| Crystal | Functional | Remark | Result |
|---|---|---|---|
| Al0.125Ga0.875P/GaP interface, strained to GaP (001) | ML-HSE06 with spin–orbit coupling | this method failed a lab check | conduction band offset Ec(GaP) − Ec(Al0.125Ga0.875P) 0.1 eV |
| MgSe/AlAs0.1875P0.25Sb0.5625 interface, strained to GaSb (001) | ML-HSE06 with spin–orbit coupling | this method failed a lab check | conduction band offset Ec(AlAs0.1875P0.25Sb0.5625) − Ec(MgSe) -0.2 eV |
| In0.625Al0.375P/Si0.125Ge0.875 interface, strained to GaAs (001) | ML-HSE06 with spin–orbit coupling | this method failed a lab check | conduction band offset Ec(Si0.125Ge0.875) − Ec(In0.625Al0.375P) -0.3 eV |
| In0.4375Ga0.5625As0.25Sb0.75/Hg0.125Mg0.875S0.6875Te0.3125 interface, strained to ZnTe (001) | ML-HSE06 with spin–orbit coupling | this method failed a lab check | conduction band offset Ec(Hg0.125Mg0.875S0.6875Te0.3125) − Ec(In0.4375Ga0.5625As0.25Sb0.75) 0.4 eV |
| Hg0.1875Mg0.8125S/AlAs0.9375P0.0625 interface, strained to In0.25Al0.75As (001) | ML-HSE06 with spin–orbit coupling | this method failed a lab check | conduction band offset Ec(AlAs0.9375P0.0625) − Ec(Hg0.1875Mg0.8125S) 0.3 eV |
| InAs/AlAs0.75P0.25 interface, strained to InP (001) | ML-HSE06 with spin–orbit coupling | this method failed a lab check | conduction band offset Ec(AlAs0.75P0.25) − Ec(InAs) 0.7 eV |
| GaAs/Al0.0625Ga0.9375As0.75P0.25 interface, strained to Ge (001) | ML-HSE06 with spin–orbit coupling | this method failed a lab check | conduction band offset Ec(Al0.0625Ga0.9375As0.75P0.25) − Ec(GaAs) 0.1 eV |
| ZnSe/GaAs0.8125Sb0.1875 interface, strained to InP (110) | ML-HSE06 with spin–orbit coupling | this method failed a lab check | conduction band offset Ec(GaAs0.8125Sb0.1875) − Ec(ZnSe) -0.2 eV |
| Al0.5Ga0.5As/Al0.3125Ga0.6875P interface, strained to Al0.6875Ga0.3125P (001) | ML-HSE06 with spin–orbit coupling | this method failed a lab check | conduction band offset Ec(Al0.3125Ga0.6875P) − Ec(Al0.5Ga0.5As) 0.0 eV |
| Al0.6875Ga0.3125Sb/In0.9375Ga0.0625As interface, strained to InP (001) | ML-HSE06 with spin–orbit coupling | this method failed a lab check | conduction band offset Ec(In0.9375Ga0.0625As) − Ec(Al0.6875Ga0.3125Sb) -1.1 eV |
| Si/Si0.15625Ge0.84375 on Si0.5Ge0.5(001) | ML-HSE06 with spin–orbit coupling | this method failed a lab check | conduction band offset Ec(Si0.15625Ge0.84375) − Ec(Si) 0.6 eV |
| In0.3125Ga0.6875P/Si0.3125Ge0.6875 interface, strained to Ge (110) | ML-HSE06 with spin–orbit coupling | this method failed a lab check | conduction band offset Ec(Si0.3125Ge0.6875) − Ec(In0.3125Ga0.6875P) -0.3 eV |
| In0.8125Ga0.1875As/Si interface, strained to Ge (001) | ML-HSE06 with spin–orbit coupling | this method failed a lab check | conduction band offset Ec(Si) − Ec(In0.8125Ga0.1875As) -0.1 eV |
| In0.5Ga0.5As/In0.6875Al0.3125P interface, strained to InP (001) | ML-HSE06 with spin–orbit coupling | this method failed a lab check | conduction band offset Ec(In0.6875Al0.3125P) − Ec(In0.5Ga0.5As) 0.7 eV |
| Al0.5Ga0.5As/Si0.71875Ge0.28125 interface, strained to GaP (001) | ML-HSE06 with spin–orbit coupling | this method failed a lab check | conduction band offset Ec(Si0.71875Ge0.28125) − Ec(Al0.5Ga0.5As) -0.2 eV |
| Zn0.125Cd0.875Se/In0.3125Ga0.6875As interface, strained to GaAs (001) | ML-HSE06 with spin–orbit coupling | this method failed a lab check | conduction band offset Ec(In0.3125Ga0.6875As) − Ec(Zn0.125Cd0.875Se) 0.2 eV |
| Cd0.0625Zn0.9375O/Al0.25Ga0.75N interface, strained to GaN (0001) | ML-HSE06 with spin–orbit coupling | this method failed a lab check | conduction band offset Ec(Al0.25Ga0.75N) − Ec(Cd0.0625Zn0.9375O) 0.8 eV |
| Zn0.5625Cd0.4375Se/Hg0.5Zn0.5S on Zn0.625Cd0.375Se(001) | ML-HSE06 with spin–orbit coupling | this method failed a lab check | conduction band offset Ec(Hg0.5Zn0.5S) − Ec(Zn0.5625Cd0.4375Se) -0.6 eV |
| In0.625Al0.25Ga0.125As/Al0.0625Ga0.9375As0.1875Sb0.8125 interface, strained to InP (110) | ML-HSE06 with spin–orbit coupling | this method failed a lab check | conduction band offset Ec(Al0.0625Ga0.9375As0.1875Sb0.8125) − Ec(In0.625Al0.25Ga0.125As) 0.5 eV |
| Al0.1875Ga0.8125As/In0.125Ga0.875As0.3125P0.6875 on In0.5625Al0.4375As(001) | ML-HSE06 with spin–orbit coupling | this method failed a lab check | conduction band offset Ec(In0.125Ga0.875As0.3125P0.6875) − Ec(Al0.1875Ga0.8125As) 0.1 eV |
| GaAs/Al0.25Ga0.75As interface, strained to GaP (001) | ML-HSE06 with spin–orbit coupling | this method failed a lab check | conduction band offset Ec(Al0.25Ga0.75As) − Ec(GaAs) 0.0 eV |
| In0.5625Al0.25Ga0.1875As/In0.5625Ga0.4375As interface, strained to CdSe0.6875Te0.3125 (110) | ML-HSE06 with spin–orbit coupling | this method failed a lab check | conduction band offset Ec(In0.5625Ga0.4375As) − Ec(In0.5625Al0.25Ga0.1875As) -0.2 eV |
| Al0.875Ga0.125As0.9375Sb0.0625/GaP interface, strained to GaAs (001) | ML-HSE06 with spin–orbit coupling | this method failed a lab check | conduction band offset Ec(GaP) − Ec(Al0.875Ga0.125As0.9375Sb0.0625) -0.1 eV |
| Si0.9375Sn0.0625/Si0.59375Ge0.40625 interface, strained to Si0.78125Ge0.21875 (001) | ML-HSE06 with spin–orbit coupling | this method failed a lab check | conduction band offset Ec(Si0.59375Ge0.40625) − Ec(Si0.9375Sn0.0625) 0.2 eV |
| In0.5Al0.0625Ga0.4375As/In0.5625Al0.4375As interface, strained to InP (001) | ML-HSE06 with spin–orbit coupling | this method failed a lab check | conduction band offset Ec(In0.5625Al0.4375As) − Ec(In0.5Al0.0625Ga0.4375As) 0.4 eV |
| In0.625Al0.375As/In0.375Al0.625As0.75P0.25 interface, strained to Si0.75Ge0.25 (001) | ML-HSE06 with spin–orbit coupling | this method failed a lab check | conduction band offset Ec(In0.375Al0.625As0.75P0.25) − Ec(In0.625Al0.375As) 0.2 eV |
| Al0.3125Ga0.6875As/GaAs0.5625P0.4375 interface, strained to AlAs (110) | ML-HSE06 with spin–orbit coupling | this method failed a lab check | conduction band offset Ec(GaAs0.5625P0.4375) − Ec(Al0.3125Ga0.6875As) -0.1 eV |
| In0.75Al0.25P/In0.875Ga0.125As0.6875P0.3125 on InP(001) | ML-HSE06 with spin–orbit coupling | this method failed a lab check | conduction band offset Ec(In0.875Ga0.125As0.6875P0.3125) − Ec(In0.75Al0.25P) -0.6 eV |
| Si0.46875Ge0.53125/Si0.5Ge0.5 interface, strained to Si0.25Ge0.75 (001) | ML-HSE06 with spin–orbit coupling | this method failed a lab check | conduction band offset Ec(Si0.5Ge0.5) − Ec(Si0.46875Ge0.53125) 0.0 eV |
| In0.5Ga0.5As/In0.25Al0.75As interface, strained to In0.625Al0.375As (001) | ML-HSE06 with spin–orbit coupling | this method failed a lab check | conduction band offset Ec(In0.25Al0.75As) − Ec(In0.5Ga0.5As) 0.8 eV |
| AlSb/CdS0.75Te0.25 interface, strained to InP (001) | ML-HSE06 with spin–orbit coupling | this method failed a lab check | conduction band offset Ec(CdS0.75Te0.25) − Ec(AlSb) -0.9 eV |
| InSb/In0.875Al0.125As interface, strained to InAs (001) | ML-HSE06 with spin–orbit coupling | this method failed a lab check | conduction band offset Ec(In0.875Al0.125As) − Ec(InSb) -0.6 eV |